# Values estimated by a neural network (not simulated directly)

With ML-r2SCAN, we obtain for rhombohedral ScRhF<sub>6</sub> [R-3] a static permittivity of 6.25.

With ML-r2SCAN, we obtain for monoclinic ZnAs<sub>2</sub> [P2<sub>1</sub>/m] a static permittivity of 14.4.

Calculations on tetragonal BiNpO<sub>4</sub> [I4<sub>1</sub>/a] with ML-r2SCAN yield a static permittivity of 56.9.

Calculations on monoclinic C<sub>16</sub>H<sub>14</sub>CdN<sub>4</sub>O<sub>2</sub>Se<sub>2</sub> [P2<sub>1</sub>/c] with ML-r2SCAN and r2SCAN+rVV10 yield a static permittivity of 4.58.

With ML-r2SCAN and r2SCAN+rVV10, we obtain for Zn3As2S2 [C222] a static permittivity of 11.6.

With ML-r2SCAN, we obtain for Ca4TeSe3 [R3m] a static permittivity of 6.09.

With ML-r2SCAN+U and HSE06, we obtain for PdN6O14 [P21/c] a static permittivity of 4.44.

With ML-r2SCAN and HSE06, we obtain for monoclinic Yb<sub>3</sub>GaBi<sub>2</sub>O<sub>9</sub> [C2/c] a static permittivity of 21.9.

With ML-r2SCAN, we obtain for AmGd15O24 [C2] a static permittivity of 14.5.

With ML-r2SCAN+U and HSE06, we obtain for monoclinic CaY<sub>2</sub>Ag<sub>2</sub>O<sub>5</sub> [C2/m] a static permittivity of 10.7.

With ML-PBE0, we obtain for triclinic Y<sub>4</sub>Ni<sub>5</sub>Bi<sub>6</sub>O<sub>20</sub> [P-1] a static permittivity of 26.2.

Calculations on orthorhombic Cu<sub>2</sub>ZnSeS<sub>4</sub> [Pmn2<sub>1</sub>] with ML-r2SCAN yield a static permittivity of 11.5.